Task: estimate the ML-r2SCAN+U result for Sr2NiPuO6 (Fm-3m).
Answer: electron effective mass m* 9.7 m0

Q: What does ML-r2SCAN give for Pb₈O₃(Al₂O₅)(AlO₃)₂ (P4/mbm)?
A: The electron effective mass m* is 0.54 m0.

Task: estimate the ML-r2SCAN+rVV10 result for C₁₇H₁₀ClN₃O₂ (C2/c).
Answer: electron effective mass m* 6.6 m0

Task: estimate the ML-r2SCAN+rVV10 result for Si₇H₆AuCl₃As₂ (Cc).
Answer: electron effective mass m* 0.86 m0

Task: estimate the ML-r2SCAN+rVV10 result for C₇H₉N₂O₄As (Fmmm).
Answer: electron effective mass m* 3.2 m0

Q: What does ML-r2SCAN+rVV10 give for SrPa₂S₆ (P3̄1m)?
A: The electron effective mass m* is 12.2 m0.

Q: What does ML-r2SCAN+rVV10 give for CsTm2Br7 (P-1)?
A: The electron effective mass m* is 1.60 m0.

Q: What does ML-r2SCAN give for CaPdSO₆ (P312)?
A: The electron effective mass m* is 3.1 m0.

Task: estimate the ML-r2SCAN result for AcZrO₂N (Pnma).
Answer: electron effective mass m* 0.51 m0

Task: estimate the ML-r2SCAN result for PrAcAl₂O₆ (Imma).
Answer: electron effective mass m* 0.58 m0

Task: estimate the ML-r2SCAN result for CsBeCrSe₃ (P2₁2₁2₁).
Answer: electron effective mass m* 2.53 m0

Task: estimate the ML-r2SCAN result for CsAlBP2O8(OH) (P21/c).
Answer: electron effective mass m* 0.51 m0

Q: What does ML-r2SCAN give for DyIn₂Bi₃O₉ (P2₁/c)?
A: The electron effective mass m* is 1.03 m0.

Task: estimate the ML-r2SCAN result for In₃Al₂F₉ (R3̄c).
Answer: electron effective mass m* 0.85 m0

Task: estimate the ML-r2SCAN result for SrU₂S₅ (P2₁/c).
Answer: electron effective mass m* 10.7 m0

Task: estimate the ML-r2SCAN+rVV10 result for SnReO₄F (C2/m).
Answer: electron effective mass m* 2.56 m0